Output of a DFT surrogate for materials that may not exist (not simulated directly)

ML-optB86b-vdW predicts that SnF4 in Cmce has a formation energy from the elements of -2.48 eV/atom.
ML-r²SCAN predicts that AgCu2Se3 in Cc, no. 9 has a shear modulus G of 11.3 GPa.
ML-r²SCAN gives amorphous Y80La20 oxide (remark: a learned potential made the glass) a static dielectric constant of 19.7.
ML-r²SCAN gives WIrBi2Te2 in P21/c, no. 14 a shear modulus G of 33.9 GPa.
ML-r²SCAN+rVV10 gives La4Ti3SnTe8O4 in Cmmm, no. 65 an estimated energy gap of 0.00 eV.
ML-r²SCAN predicts that Sc3Si5 on Ge(001) has an interface energy of 0.41 J/m2.
ML-r²SCAN predicts that K2CeSi3O9 in P63/m, no. 176 has a hole effective mass mh* of 4.9 m_0.
ML-r²SCAN with HSE06's shift gives amorphous tantalum zirconium hafnium germanium oxide (Ta0.55Zr0.22Hf0.14Ge0.09O2.275) (remark: a learned potential made the glass; this method failed a lab check) an estimated Tauc optical gap of 4.82 eV.
ML-r²SCAN predicts that BaNiCuGe2 in I-4m2 has a plasma frequency ωp of 4.64 eV.
ML-r²SCAN+rVV10 predicts that bilayer HfTaSe4 (remark: this method failed a lab check) has a work of separation of 0.331 J/m2.
ML-HSE06 gives RbAgCl4 in R3, no. 146 an estimated energy gap of 1.78 eV.
ML-r²SCAN+rVV10 predicts that NiAl(110)/ZnF2(110) (rutile structure) (remark: this method failed a lab check) has a work of separation of 0.74 J/m2.